Estimates, from a fitted model

# ML-estimated optical refractive index; ML-estimated enthalpy of formation [eV/atom]; ML-estimated band gap [eV]; ML-estimated characteristic Debye temperature [K]
Cs2O12S3Sr2 is 1.56 -2.32 7.24 263
Y8CrTe13Cl is 3.32 -1.49 0.65 215
K3Al2Ag3F12 is 1.46 -2.84 4.94 319
Zn2Co(AsO4)2 is 1.80 -1.62 3.40 378
CaMg0.9Fe0.1SiO4 (Pnma, no. 62) is 1.63 -3.28 4.78 623
LiBiZn2O4 is 2.15 -1.64 2.52 326
Y3Sc5O12 is 1.99 -3.95 5.82 617
AlVO4 is 1.97 -2.80 3.34 645
Er3Mg2As3O14 is 1.78 -2.80 5.31 447
LaClO4 is 1.70 -1.64 6.88 316
FeSi4H6O6 (P212121) is 1.59 -1.62 4.70 386
CsMgI3 is 1.88 -1.52 4.77 111
Nd2Sr3MnH12O13 is 1.72 -1.99 3.50 362
Li2NaGaF6 is 1.38 -3.12 9.05 460
Cs3La7Ni2O14 is 2.00 -2.94 3.07 283
K2HgSe2 is 2.18 -0.97 2.38 153